Surrogate-model predictions

Crystal  Theory  Ideal work of separation [J m-2]
TaN(10-11) [P-6m2]/Co₂MnSi(110) [Fm-3m]  ML-predicted r²SCAN+rVV10  4.21